ML-r²SCAN+U predicts that CrGeHfO6 [No. 102] (temperature: 300 K) has a lattice thermal conductivity without isotope scattering of 9 W m-1 K-1.

ML-r²SCAN+rVV10 with HSE06 band edges gives the Pb(100)/ML MoSSe (S side down) junction (remark: this method failed a lab check) a Schottky barrier to the conduction band of 0.3 eV.